Surrogate-model predictions

At the estimated r2SCAN level, migration of interstitial silver in AlN (P63mc) (wurtzite, charge 0) shows a diffusion barrier of 0.47 eV.